Machine-learning estimates, not calculations

ML-predicted r²SCAN+rVV10 predicts that rhombohedral CuGaO2(01-12) with a SiC(100) [F-43m] overlayer has a work of separation of 3.02 J/m².

ML-predicted r²SCAN+rVV10 predicts that rhombohedral AlF3(01-12) with a hexagonal ScB2(10-11) overlayer (remark: this method failed a lab check: work of separation) has a work of separation of 0.7 J/m².

ML-predicted r²SCAN+rVV10 gives an Ag(001)/α-MoB-type WB(110) stack (remark: this method has passed no lab check, and failed one on pairs that react) a work of separation of 2.18 J/m².

ML-predicted r²SCAN+rVV10 predicts that face-centered cubic Pt(100) with a trigonal Ag2F(01-11) overlayer has a work of separation of 2.26 J/m².